Machine-learning estimates, not calculations

## Cmmm Nb<sub>5</sub>B<sub>6</sub> (010)/P4/nmm ZrS (001)
ML-predicted r2SCAN+rVV10 results
work of interfacial separation: 2.5 J/m^2

## P4/nmm ZrS (001)/Pnma NiGe (001)
ML-predicted r2SCAN+rVV10 results
work of interfacial separation: 1 J/m^2

## Pnma LaYO<sub>3</sub> (110)/P6<sub>3</sub>/mmc K<sub>3</sub>P (10-10)
ML-predicted r2SCAN+rVV10 results
work of interfacial separation: 0.8 J/m^2

## P6<sub>3</sub>/mcm Ta<sub>5</sub>N<sub>6</sub> (0001)/Fm-3m Ca (111)
ML-predicted r2SCAN+rVV10 results
work of interfacial separation: 2.1 J/m^2

## I4/mmm In(110) on Pm-3m ErMg(110)
ML-predicted r2SCAN+rVV10 results
work of interfacial separation: 2 J/m^2

## I4/mmm WSi<sub>2</sub> (101)/P-62m NaO (10-10)
ML-predicted r2SCAN+rVV10 results
remark: this method failed a lab check: work of separation
work of interfacial separation: 2.6 J/m^2

## Fd-3m ZnCr2O4(100) on R-3m KSmS2(10-14)
ML-predicted r2SCAN+rVV10 results
work of interfacial separation: 1.3 J/m^2

## Pm-3m Sc<sub>3</sub>InN (100)/I4<sub>1</sub>md NbP (001)
ML-predicted r2SCAN+rVV10 results
work of interfacial separation: 3.1 J/m^2

## Fm-3m HfN (100)/F-43m InSb (110)
ML-predicted r2SCAN+rVV10 results
remark: this method failed a lab check: work of separation
work of interfacial separation: 1.2 J/m^2

## Fm-3m CoSi<sub>2</sub> (111)/P3<sub>1</sub>21 AlAsO<sub>4</sub> (0001)
ML-predicted r2SCAN+rVV10 results
remark: this method failed a lab check: work of separation
work of interfacial separation: 0.9 J/m^2

## P-6m2 NbN(10-10) on Pm-3m PaIr3(100)
ML-predicted r2SCAN+rVV10 results
work of interfacial separation: 3.2 J/m^2

## R32 Ni<sub>3</sub>S<sub>2</sub> (10-11)/Fd-3m Ge (100)
ML-predicted r2SCAN+rVV10 results
remark: this method failed a lab check: work of separation
work of interfacial separation: 1.6 J/m^2

## P6/mmm La<sub>10</sub>Si<sub>8</sub>O<sub>3</sub> (10-10)/R-3c ZnCO<sub>3</sub> (10-14)
ML-predicted r2SCAN+rVV10 results
remark: this method failed a lab check: work of separation
work of interfacial separation: 1.2 J/m^2

## I4/mcm Ta<sub>2</sub>B (101)/Pm-3m TbMg (100)
ML-predicted r2SCAN+rVV10 results
work of interfacial separation: 3.3 J/m^2

## Fd-3m Si (110)/P2<sub>1</sub>/c Ca<sub>3</sub>WO<sub>6</sub> (010)
ML-predicted r2SCAN+rVV10 results
work of interfacial separation: 2 J/m^2

## P4<sub>2</sub>/mnm CrO<sub>2</sub> (100)/P4/mmm MnPt (101)
ML-predicted r2SCAN+rVV10 results
work of interfacial separation: 2.3 J/m^2

## Cmcm ScGe (001)/P-3m1 ZrSe<sub>2</sub> (0001)
ML-predicted r2SCAN+rVV10 results
remark: this method failed a lab check: work of separation
work of interfacial separation: 0.8 J/m^2

## Fd-3m LaRu<sub>2</sub> (110)/Fd-3m NdPt<sub>2</sub> (110)
ML-predicted r2SCAN+rVV10 results
work of interfacial separation: 4 J/m^2

## Fm-3m Ir (110)/Fd-3m SrPd<sub>2</sub> (111)
ML-predicted r2SCAN+rVV10 results
work of interfacial separation: 3 J/m^2

## Fm-3m Pt(110) on P3221 SiO2(10-11)
ML-predicted r2SCAN+rVV10 results
remark: this method failed a lab check: work of separation
work of interfacial separation: 2.1 J/m^2

## I4<sub>1</sub>md NbP (001)/Pnma TlF<sub>3</sub> (010)
ML-predicted r2SCAN+rVV10 results
remark: this method failed a lab check: work of separation
work of interfacial separation: 6.4 J/m^2

## P-3m1 Sc<sub>2</sub>C (0001)/Pm-3m ScPt<sub>3</sub> (110)
ML-predicted r2SCAN+rVV10 results
work of interfacial separation: 4.5 J/m^2

## P-31c Ti6O(0001) on P-3m1 Ti2O(0001)
ML-predicted r2SCAN+rVV10 results
work of interfacial separation: 4.8 J/m^2

## I4/mmm Gd<sub>2</sub>BiO<sub>2</sub> (001)/P6<sub>3</sub>/mmc Dy (10-10)
ML-predicted r2SCAN+rVV10 results
work of interfacial separation: 2.5 J/m^2

## Pnma PtSi (100)/Cmcm Fe<sub>3</sub>Al<sub>2</sub>Si<sub>4</sub> (001)
ML-predicted r2SCAN+rVV10 results
work of interfacial separation: 3.9 J/m^2

## Y (0001)/Si<sub>2</sub>N<sub>2</sub>O (010) (sinoite type)
ML-predicted r2SCAN+rVV10 results
remark: this method failed its lab check
work of separation (WoS): 2.9 J/m^2

## Pmn2<sub>1</sub> TaIrTe<sub>4</sub> (001)/I4/mmm In (001)
ML-predicted r2SCAN+rVV10 results
work of interfacial separation: 0.4 J/m^2

## Fm-3m ScAs(100) on P4/nmm PrOI(001)
ML-predicted r2SCAN+rVV10 results
remark: this method failed a lab check: work of separation
work of interfacial separation: 0.2 J/m^2

## Fd-3m Pd<sub>13</sub>Te<sub>3</sub> (100)/F-43m YNiSb (100)
ML-predicted r2SCAN+rVV10 results
remark: this method failed a lab check: work of separation
work of interfacial separation: 2.6 J/m^2

## Pm-3m ZrIr<sub>3</sub> (100)/Cmcm TiSi<sub>2</sub> (001)
ML-predicted r2SCAN+rVV10 results
work of interfacial separation: 5.1 J/m^2

## P63/mmc Nb2GaC(0001) on P6/mmm NdGa2(10-11)
ML-predicted r2SCAN+rVV10 results
work of interfacial separation: 3.4 J/m^2

## Pnnm In<sub>4</sub>Te<sub>3</sub> (010)/F-43m SiC (110)
ML-predicted r2SCAN+rVV10 results
work of interfacial separation: 1 J/m^2